trigonal Hf4 N1 in P-3m1 / ML-r²SCAN / shear modulus 76 GPa
monoclinic K1 Sr2 Zn2 in C2/c / ML-r²SCAN / plasma frequency 2.55 eV